Surrogate-model predictions

Task: estimate the ML-estimated r²SCAN+rVV10 result for Co2MnGe(100) (Fm-3m) with a BaNb4O6(100) (P4/mmm) overlayer.
Answer: work of separation 4 J/m²

Task: estimate the ML-estimated r²SCAN+rVV10 result for P-6m2 LiPd(10-11) on C2/m TaAs2(20-1).
Answer: work of separation 2.3 J/m²

Task: estimate the ML-estimated r²SCAN+rVV10 result for Sr2Nb2O7(010) (Cmc2_1) with a KMgF3(100) (Pm-3m) overlayer.
Answer: work of separation 1 J/m²

Q: What does ML-estimated r²SCAN+rVV10 give for Ir(001) on an O-terminated PtCoO2(0001) (delafossite structure) substrate (remark: this method has passed no lab check, and failed one on pairs that react)?
A: The work of separation is 2.8 J/m².

Task: estimate the ML-estimated r²SCAN+rVV10 result for P6322 Ni3N(10-11) on Fm-3m BaF2(110) (remark: this method failed a lab check: work of separation).
Answer: work of separation 1.1 J/m²

Q: What does ML-estimated r²SCAN+rVV10 give for FePt(001) (P4/mmm) with an Ag(100) (Fm-3m) overlayer?
A: The work of separation is 2.7 J/m².

Q: What does ML-estimated r²SCAN+rVV10 give for Nb3Ge(111) (Pm-3n) with a CrSb(0001) (P6_3/mmc) overlayer?
A: The work of separation is 3.1 J/m².

Q: What does ML-estimated r²SCAN+rVV10 give for Sb(0001) on an Al-terminated LiAlO2(101) (γ-LiAlO2 structure) substrate (remark: this method failed a lab check: a work of adhesion's change between two substrates)?
A: The work of separation is 0.4 J/m².

Q: What does ML-estimated r²SCAN+rVV10 give for P213 CoSi(111) on P63/mmc Ti2AlN(0001)?
A: The work of separation is 5.4 J/m².

Task: estimate the ML-estimated r²SCAN+rVV10 result for KMgH3(110) (Pm-3m) with a HfB2(10-11) (P6/mmm) overlayer (remark: this method failed a lab check: work of separation).
Answer: work of separation 1.6 J/m²

Q: What does ML-estimated r²SCAN+rVV10 give for Cu3Au(111) on a LiCl(110) (rock salt structure) substrate (remark: this method failed a lab check: a work of adhesion's change between two substrates)?
A: The work of separation is 0.4 J/m².

Q: What does ML-estimated r²SCAN+rVV10 give for Rh2P(110) (Fm-3m) with an Ir2P(110) (Fm-3m) overlayer?
A: The work of separation is 4.7 J/m².